ML-r²SCAN predicts that the crystalline Lu–Al2O3 interface (remark: a learned potential made the glass; this method failed a lab check) has a Φ_m,eff of 3.32 eV. ML-r²SCAN gives the largely disordered Mg–Al2O3 interface (remark: a learned potential made the glass; this method failed a lab check) a Φ_m,eff of 3.30 eV. ML-r²SCAN gives the CdMo–HfO2 interface (remark: a learned potential made the glass; this method failed a lab check) a Φ_m,eff of 3.79 eV. ML-r²SCAN gives the HfNi–ZrO2 interface, with 7 O/nm² at the interface (remark: a learned potential made the glass; this method failed a lab check) a Φ_m,eff of 3.68 eV.